ML-r2SCAN gives Te₂S [Pmc2₁, #26] an estimated band-gap energy of 0.81 eV.

ML-r2SCAN gives BaMgB2O5 [C2] (at 300 K) a lattice thermal conductivity without isotope scattering of 2.28 W/m·K.

ML-r²SCAN+rVV10 with HSE06 band edges gives SrZnO₂ (001)/SrF₂ (111) a valence band offset ΔE_v (positive if lower in SrF₂) of 3.50 eV.

ML-HSE06 predicts that BaNiCr2O8 [I4/mmm] has an estimated band-gap energy of 3.50 eV.

ML-HSE06 predicts that YTaO4 [C2/c] has an enthalpy of formation of -3.41 eV/atom.

ML-r2SCAN predicts that CsNaOsO₄ [I-4, #82] (remark: without LO-TO splitting) has a highest-frequency Γ mode without LO–TO splitting of 875 cm^-1.

an ML model of a dielectric-dependent hybrid with spin–orbit coupling predicts that the PbSnO₃/YLuO₃ heterojunction, (001) orientation, at the in-plane lattice constant of SrZr₀.₇₅Sn₀.₂₅O₃ (remark: this method failed a lab check) has a conduction band offset ΔE_c (positive if lower in PbSnO₃) of 3.26 eV.

ML-r²SCAN+rVV10 with HSE06 band edges gives the Ru₇B₃ (11-20)/cubic CdSe (110) contact (remark: this method failed a lab check) an n-SBH of -0.13 eV.

ML-r²SCAN+U gives dirubidium uranium hexafluoride [Immm, #71] (remark: without LO-TO splitting) a highest-frequency Γ mode without LO–TO splitting of 462 cm^-1.

ML-r2SCAN predicts that a dilute Y solute in Ta [Im-3m] has an enthalpy of dissolution of the solute from its elemental form of 2.10 eV.

ML-r²SCAN with HSE06 band edges predicts that the Se_Sc defect in Ba₂CaSc₂Bi₂Se₉ [Cc, #9] (remark: further charges may be stable) has a trap level E_t − E_v (+1/0) of 0.61 eV.

ML-r2SCAN gives the (110) face of InAc₃O₆ [Cmc2₁, #36] a valence band maximum below the vacuum level of 4.73 eV.